Estimated by a model fitted to DFT

ML-predicted HSE06 run on o-HfO2 (Pca21), complex of the C_O substitutional defect and In substituting for Hf at nearest-neighbour separation finished: charge-neutral pair binding energy = 3.11 eV
ML-predicted HSE06 run on cubic BN, I_N substitutional defect and Ca substituting for B on neighbouring sites (remark: shallow levels aren't counted) finished: ε(+2/+1) referenced to the valence band edge = 0.39 eV
ML-predicted HSE06 run on monoclinic ZrO2, Zr on the O sublattice immediately neighbouring a single Sc atom replacing Zr (remark: shallow levels aren't counted) finished: location of ε(+1/0) above the valence band edge = 3.86 eV
ML-estimated HSE06 run on β-Si3N4, interstitial lithium beside an oxygen atom occupying a nitrogen site (remark: shallow levels aren't counted) finished: transition level below conduction band (+2/0) = 3.03 eV
ML-predicted HSE06 run on WS2 (P63/mmc), Si in interstitial configuration in the +4 charge state, bulk 2H finished: migration barrier = 1.63 eV
surrogate HSE06 run on θ-Al2O3, C-on-O substitution as a nearest neighbour of S occupying one O site (remark: shallow levels aren't counted) finished: ε(+2/0) referenced to the valence band edge = 2.53 eV
ML-estimated r2SCAN run on SiC (F-43m), vacancy-mediated La diffusion, 3C, on C's site, paired with a vacancy of C, charge -2 finished: hopping barrier for long-range diffusion = 4.9 eV
surrogate r2SCAN run on In2O3, +1 state of H in interstitial configuration, bixbyite finished: migration barrier = 0.84 eV